According to ML-r²SCAN, a (11-20) slab of CaO [No. 160] has an ionization energy of 4.13 eV.